# Approximate values from a learned model for materials that may not exist

With an ML model of a dielectric-dependent hybrid + SOC, we obtain for the Sr₀.₅Ca₀.₅SnO₃/Ba₀.₅Sr₀.₅HfO₃ heterojunction on a (001) K₀.₅Ag₀.₅TaO₃ substrate (remark: this method failed a lab check) a conduction band offset E_c(second layer) − E_c(first layer) of 1.5 eV.

Calculations on Ag₈O₁₂SSe₃ (I4₁/a, No. 88) with ML-r²SCAN yield a high-frequency dielectric constant ε_∞ of 4.5.

With ML-r²SCAN, we obtain for Cu₂Ga₃Th (P6/mmm, No. 191) a bulk elastic modulus of 115 GPa.

Calculations on the (31-1) surface of ScCu3Zn9 (C2/m) with ML-r²SCAN yield a surface energy σ of 1.3 J m⁻².

With ML-r²SCAN, we obtain for Al₆H₂₄K₃Lu (P2₁/c, No. 14) (remark: without LO-TO splitting) a maximum zone-center phonon frequency (no LO-TO splitting) of 2003 1/cm.

With ML-r2SCAN+rVV10, we obtain for Ag₇Rb₇S₂Se₂₈Ti(001) surface (P-1, No. 2) an ionization potential of 4.4 eV.

Calculations on Al₄Cd₇Se₁₃ (C2/m, No. 12) with ML-r2SCAN+rVV10 yield an effective mass (holes) of 1.4 m0.

Calculations on Ni₃RhSc₁₂Zn₈ (P-1, No. 2) with ML-r²SCAN yield a bulk elastic modulus of 90 GPa.

With ML-r²SCAN, we obtain for Hf₂Se₅ (R-3m, No. 166) a plasma energy of 2.1 eV.

Calculations on Cl₃Li₃Mn₈O₁₆ (P1, No. 1) with ML-r2SCAN+U (remark: without LO-TO splitting) yield a maximum zone-center phonon frequency (no LO-TO splitting) of 730 1/cm.

Calculations on Ba₅Hf₈Ni₆ (I4₁/amd, No. 141) with ML-r²SCAN yield a bulk elastic modulus of 37 GPa.

With ML-r²SCAN, we obtain for a pair of Ga_Zr and Zr_Ga antisite defects in GaRuZr (F-43m, No. 216) (charge: 0) a defect formation energy E_form of a closely spaced antisite pair of 0.7 eV.

Calculations on Hf5Si3 on O-terminated diamond(111) with ML-r²SCAN yield a specific interface energy γ_i of -5.6 J m⁻².

With ML-r2SCAN+rVV10 with HSE06 band edges, we obtain for Sb on Ge's site in GeS2 (P4/nmm) (in the growth that favours it most) (remark: further charges may be stable) a formation energy with the Fermi level at midgap of 1.2 eV.

Calculations on the MoAl₅/Ge(001) interface with ML-r²SCAN yield a specific interface energy γ_i of 1.1 J m⁻².

With ML-r²SCAN, we obtain for GeO₂₈S₈Sr₂ (P2₁/c, No. 14) a static ε_r of 5.9.